Ga₇Se₁₀ (R32), (21-31) face, from the bulk band edges by ML-r2SCAN+rVV10 => ionization energy 5.90 eV
Li₃BaSi₂ (C2/m), (40-1) face by ML-r²SCAN => γ_surf 0.57 J/m^2